Learned estimates of DFT results for known or invented materials

amorphous SiO2/HfO2 with an oxide layer of 50% Ge and 50% W was studied in ML-r²SCAN (remark: a learned potential made the glass; this method failed a lab check; the HfO2 is largely crystalline), where its threshold shift equals -0.198 V.

a-SiO2/(Gd,Sr)Ox/a-HfO2 (Gd:Sr = 75:25 in the interlayer) was studied in ML-r²SCAN (remark: a learned potential made the glass; this method failed a lab check; the HfO2 is largely crystalline), where its threshold shift equals -0.671 V.

Within ML-r²SCAN, amorphous SiO2/HfO2 with an oxide layer of 75% Mg and 25% Bi (remark: a learned potential made the glass; this method failed a lab check; the HfO2 is largely crystalline) is found to have a threshold shift of -0.520 V.

Within ML-r²SCAN, a-SiO2/(Zr,Mo)Ox/a-HfO2 (Zr:Mo = 75:25 in the interlayer) (remark: a learned potential made the glass; this method failed a lab check; the HfO2 is largely crystalline) is found to have a threshold shift of -0.143 V.

a-SiO2/(Ag,Tl)Ox/a-HfO2 (Ag:Tl = 50:50 in the interlayer) was studied in ML-r²SCAN (remark: a learned potential made the glass; this method failed a lab check; the HfO2 is largely crystalline), where its threshold shift equals -1.009 V.

amorphous SiO2/HfO2 with an oxide layer of 50% V and 50% Ge was studied in ML-r²SCAN (remark: a learned potential made the glass; this method failed a lab check; the HfO2 is largely crystalline), where its threshold shift equals -0.169 V.

amorphous SiO2/HfO2 with an oxide layer of 50% Sr and 50% Pm was studied in ML-r²SCAN (remark: a learned potential made the glass; this method failed a lab check; the HfO2 is largely crystalline), where its threshold shift equals -0.907 V.

a-SiO2/(Al,Ra)Ox/a-HfO2 (Al:Ra = 50:50 in the interlayer) was studied in ML-r²SCAN (remark: a learned potential made the glass; this method failed a lab check; the HfO2 is largely crystalline), where its threshold shift equals -0.607 V.

a-SiO2/(Y,V)Ox/a-HfO2 (Y:V = 75:25 in the interlayer) was studied in ML-r²SCAN (remark: a learned potential made the glass; this method failed a lab check; the HfO2 is largely crystalline), where its threshold shift equals -0.314 V.

Within ML-r²SCAN, amorphous SiO2/HfO2 with an oxide layer of 75% Sn and 25% V (remark: a learned potential made the glass; this method failed a lab check; the HfO2 is largely crystalline) is found to have a threshold shift of -0.080 V.

Within ML-r²SCAN, a-SiO2/(Li,Ga)Ox/a-HfO2 (Li:Ga = 75:25 in the interlayer) (remark: a learned potential made the glass; this method failed a lab check; the HfO2 is largely crystalline) is found to have a threshold shift of -0.702 V.

amorphous SiO2/HfO2 with an oxide layer of 50% Ac and 50% Y was studied in ML-r²SCAN (remark: a learned potential made the glass; this method failed a lab check; the HfO2 is largely crystalline), where its threshold shift equals -0.518 V.